Approximate values from a learned model for materials that may not exist

| crystal | method | specific interfacial energy [J/m2] |
|---|---|---|
| Zr3Au on top of CdSe(000-1) | ML-DFT-r2SCAN | -0.65 |
| PdCu on c-BN(001) | ML-DFT-r2SCAN | 4.52 |